Estimated by a model fitted to DFT

When a film of B2 TiRe(110) on hexagonal Cd(10-11) is calculated with ML-predicted r2SCAN+rVV10, the work of separation is 2.86 J/m². When a film of hexagonal YB2(11-20) on fluorite-type HgF2(100) is calculated with ML-predicted r2SCAN+rVV10 (remark: this method failed a lab check: work of separation), the work of separation is 4.17 J/m². We ran ML-predicted r2SCAN+rVV10 on a film of orthorhombic Nb3B4(001) on orthorhombic V6Si5(011) and found that its work of separation is 4.38 J/m². We ran ML-predicted r2SCAN+rVV10 on Fm-3m Pt(111) on Pnma NdBO3(101) (remark: this method failed a lab check: work of separation) and found that its work of separation is 1.01 J/m². We ran ML-predicted r2SCAN+rVV10 on Fm-3m K2PdCl6(100) on P213 RuSi(100) and found that its work of separation is 1 J/m². We ran ML-predicted r2SCAN+rVV10 on a film of cubic Sc3InN(100) on C15 PrMg2(100) and found that its work of separation is 2.17 J/m². When a film of CsCl-type TmTl(100) on orthorhombic PdGe(011) is calculated with ML-predicted r2SCAN+rVV10, the work of separation is 3.06 J/m². We ran ML-predicted r2SCAN+rVV10 on P3121 BaZnO2(0001) on R-3c Al6Ge5(10-11) and found that its work of separation is 1.69 J/m². When P63/mmc Ru(10-10) on Pa-3 FeS2(100) is calculated with ML-predicted r2SCAN+rVV10 (remark: this method failed a lab check: work of separation), the work of separation is 2.7 J/m². We ran ML-predicted r2SCAN+rVV10 on a film of cubic Fe3O4(100) on cubic C(100) (remark: this method failed a lab check: work of separation) and found that its work of separation is 4.41 J/m². We ran ML-predicted r2SCAN+rVV10 on a film of zircon-type YVO4(100) on tetragonal Ba2ZnN2(101) and found that its work of separation is 0.59 J/m². When a film of cubic Na2S(110) on GaSe(0001) [P63/mmc] is calculated with ML-predicted r2SCAN+rVV10, the work of separation is 0.26 J/m².